Machine-learning estimates, not calculations

1. rock-salt NiO(100) on a tetragonal Rb₂HgO₂(110) substrate: estimated r²SCAN+rVV10 work of separation 0.68 J/m²
2. B2 TbMg(110) on a WC-type MoP(0001) substrate: estimated r²SCAN+rVV10 work of separation 3.47 J/m²
3. bcc V(100) on a hexagonal NbB₂(10-11) substrate: estimated r²SCAN+rVV10 work of separation 4.42 J/m²
4. cubic ScPd₃(100) on a cubic TiRu(100) substrate: estimated r²SCAN+rVV10 work of separation 4.47 J/m²
5. Fm-3m Co2MnGa(110) on Pm-3m ScRh3(110): estimated r²SCAN+rVV10 work of separation 4.38 J/m²
6. hexagonal Hf₂S(0001) on a cubic Pd₃Sn(100) substrate: estimated r²SCAN+rVV10 work of separation 5.07 J/m²
7. Pm-3m TiRe(110) on Ama2 Sr2GeSe4(100): estimated r²SCAN+rVV10 (remark: this method failed a lab check: work of separation) work of separation 1.52 J/m²
8. hexagonal Pt₂B(0001) on a pyrite-type PdAs₂(111) substrate: estimated r²SCAN+rVV10 work of separation 2.39 J/m²
9. P4/mmm CoPt(100) on I4/mmm TiH2(112): estimated r²SCAN+rVV10 work of separation 3.56 J/m²
10. cubic CaO(100) on a cubic SrTe(100) substrate: estimated r²SCAN+rVV10 work of separation 0.57 J/m²
11. α-MoB(001) on a cubic PbSe(100) substrate: estimated r²SCAN+rVV10 (remark: this method failed a lab check: work of separation) work of separation 1.55 J/m²
12. cubic YB₁₂(111) on a cubic LaMg₂(111) substrate: estimated r²SCAN+rVV10 work of separation 4.53 J/m²
13. rhombohedral As(0001) on a rhombohedral ZnPdF₆(0001) substrate: estimated r²SCAN+rVV10 (remark: this method failed a lab check: work of separation) work of separation 0.86 J/m²
14. tetragonal Cu₂CdSiTe₄(110) on a cubic BaSnO₃(110) substrate: estimated r²SCAN+rVV10 work of separation 0.83 J/m²
15. orthorhombic GeSe(001) on a TiO₂(100) (P4₂/mnm) substrate: estimated r²SCAN+rVV10 work of separation 0.44 J/m²
16. orthorhombic TaVO₅(010) on a trigonal La₂O₂Se(0001) substrate: estimated r²SCAN+rVV10 work of separation 0.96 J/m²
17. I41/amd Sn(100) on Pnnm CuSe2(010): estimated r²SCAN+rVV10 work of separation 0.66 J/m²
18. bcc Cr(100) on a tetragonal HfH₂(101) substrate: estimated r²SCAN+rVV10 work of separation 2.82 J/m²
19. Bi(0001) on WB(110) (α-MoB structure): estimated r²SCAN+rVV10 (remark: this method has passed no lab check, and failed one on pairs that react) work of separation 1.02 J/m²
20. Pm-3m CsAu(100) on F-43m TiNiSn(100): estimated r²SCAN+rVV10 work of separation 1.28 J/m²
21. cubic NiAl(110) on a cubic V₃Ge(110) substrate: estimated r²SCAN+rVV10 work of separation 4.39 J/m²
22. P4132 Nb3Al2C(110) on P21/c Ba3As14(010): estimated r²SCAN+rVV10 (remark: this method failed a lab check: work of separation) work of separation 2.16 J/m²
23. P4/nmm InBi(001) on Pm-3m ScPt(110): estimated r²SCAN+rVV10 work of separation 1.13 J/m²
24. Im-3m Na(110) on P63/mmc PdTe(10-10): estimated r²SCAN+rVV10 work of separation 1.47 J/m²
25. Im-3m Mo(100) on I4/m Ti5Te4(110): estimated r²SCAN+rVV10 work of separation 2.38 J/m²
26. tetragonal Cr₅B₃(001) on a tetragonal BaTe₃(001) substrate: estimated r²SCAN+rVV10 (remark: this method failed a lab check: work of separation) work of separation 2.8 J/m²
27. R-3m HgIn(10-14) on Fm-3m TaC(100): estimated r²SCAN+rVV10 work of separation 1.17 J/m²
28. Fm-3m ThSe(100) on Fm-3m ThN(100): estimated r²SCAN+rVV10 work of separation 1.17 J/m²
29. tetragonal W₅Si₃(110) on an orthorhombic Cu₂GeTe₃(121) substrate: estimated r²SCAN+rVV10 work of separation 2.42 J/m²
30. monoclinic ZrSe₃(001) on a SiC(110) (F-43m) substrate: estimated r²SCAN+rVV10 work of separation 0.45 J/m²
31. cubic VN(100) on a hexagonal Tb(10-10) substrate: estimated r²SCAN+rVV10 work of separation 2.82 J/m²
32. La(001) bonded to Si-terminated Mo₅Si₃(110): estimated r²SCAN+rVV10 (remark: this method has passed no lab check, and failed one on pairs that react) work of separation 2.72 J/m²